These calculated values have been blurred a little, so none is exact.

If approximate DFT-r2SCAN is used for Vac$_{\mathrm{As}}$-mediated Se$_{\mathrm{As}}$ diffusion in zinc-blende boron monoarsenide (neutral charge state) (remark: In r2SCAN the search met a form with two or more host atoms on other elements' sites, 4.9 eV under the path's top; The r2SCAN search in 64 sites also met a path whose top is at only about 6.1 eV; The program warned of unstable_filling at the lowest form or on the highest hop, so an electronic state may not be the lowest; At the highest saddle the closed shell isn't the lowest electronic state), the resulting migration barrier (in all three dimensions) is about 6.6 eV.
With the approximate DFT-HSE06 functional, the top of the highest hop in which the guest moves for Vac$_{\mathrm{Ga}}$-mediated Sc$_{\mathrm{Ga}}$ diffusion in β-gallia (3- charge state) (remark: r2SCAN's barrier changed by -0.47 eV from the smaller supercell to the larger, so it may not be converged in the cell's size) works out to 1.82 eV.
Our approximate r2SCAN+rVV10 with HSE06 band edges estimate of the valence offset (film less substrate) for Al$_{4}$CO$_{4}$(110) [Cmc2$_{1}$] grown on ZnTiO$_{3}$(0001) [R$\bar{3}$] is 0.53 eV.
Applied to the Si$_{\mathrm{Ga}}$-Vac$_{\mathrm{In}}$ associate in monoclinic indium gallium zinc oxide (InGaZnO$_{4}$) (P2/m, ordered alloy structure) (remark: Si_Ga–v_In(+1) can rearrange into a lower defect; the host may rearrange around Si_Ga–v_In(+1); Si_Ga–v_In(0) can rearrange into a lower defect; Si_Ga–v_In can rearrange into a lower defect), approximate DFT-HSE06 gives the metastable transition level below conduction band (+1/0) as about 1.59 eV.
Evaluating the conduction offset (film less substrate) for F-43m GaSb(110) on Imma Zn2SnO4(010) [spinel (110)] with approximate r2SCAN+rVV10 with HSE06 band edges gives about 0.1 eV.
When the F$_{\mathrm{O}}$-Ge$_{\mathrm{La}}$ associate in hexagonal lanthanum(III) oxide (P$\bar{3}$m1) is treated with approximate DFT-HSE06, the metastable transition level above valence band (0/-1) is about 4.87 eV.
We consider the Si$_{\mathrm{Zn}}$-H$_{\mathrm{i}}$ associate in zinc monoxide (ZnO), for which the approximate DFT-HSE06 binding energy (positive if they attract) (between neutral defects) is 0.29 eV.
For PtAl2 on 6H-SiC(000-1) (remark: this method failed its lab check), we find the approximate r2SCAN with HSE06 band edges hole barrier to be 2.24 eV.
Going by approximate DFT-HSE06, the energy relative to the main interface site (as an interstitial, in the interior of Si0.5Ge0.5) for Li (interstitial) at the boundary between the Si$_{0.5}$Ge$_{0.5}$ layer and the underlying Si(001) (1.69×10¹⁴/cm²) (remark: the alloy is an ordered stand-in) should be about -0.02 eV.
Approximate DFT-r2SCAN | He interstitial migration in zinc telluride (ZnTe) (neutral charge state) | migration barrier (in all three dimensions) | about 0.79 eV
For P-3m1 HfS2(0001) on P63mc AlN(0001)A, approximate r2SCAN+rVV10 with HSE06 band edges gives the valence offset (film less substrate) as 2.8 eV.
For N interstitial migration in zinc telluride (ZnTe) (neutral charge state, unpaired electrons: 1) (remark: The search reached its limit of time before it had tried every likely hop, so a lower path is likelier than usual), the migration barrier (in all three dimensions) at the approximate DFT-r2SCAN level of theory is about 0.84 eV.
The transition level above valence band (+2/0) that approximate DFT-r2SCAN assigns to the Be$_{\mathrm{Ga}}$-Vac$_{\mathrm{Sb}}$ associate in gallium(III) antimonide (GaSb) is -0.70 eV.
Property: unrelaxed work of separation; system: crystalline Ag on amorphous Al2O3 with 2 O/nm² between them (remark: a learned potential made the glass); approximate DFT-r2SCAN value: about 1.6 J/m².
According to approximate DFT-HSE06, the metastable transition level below conduction band (-1/-2) for Ta on Hf's site next to Y on Hf's site in HfO2 (Pca21) equals 0.80 eV.
